Estimated by a model fitted to DFT

formula, system, functional, binding energy associated with In_Si(-1) + N_i(+1) → In_Si–N_i(0) [eV]
diamond cubic Si, In substituting for Si next to one N atom in an interstitial position, ML-estimated HSE06, 1.09